Values estimated by a neural network for real and hypothetical materials (not first-principles results).

| crystal | symmetry | system | theory | remark | formation energy with the Fermi level at midgap [eV] |
|---|---|---|---|---|---|
| KNa2YGe6O15 | Imma, #74 | K-on-Na antisite (K_Na), Δμ at the growth limit of lowest defect ΔHf | ML-r²SCAN with HSE06 band edges | further charges may be stable | 0.4 |
| calcium indium fluoride (CaInF5) | C2/c, #15 | Tm replacing Ca (Tm_Ca), Δμ at the growth limit of lowest defect ΔHf | ML-r²SCAN with HSE06 band edges | further charges may be stable | -1.0 |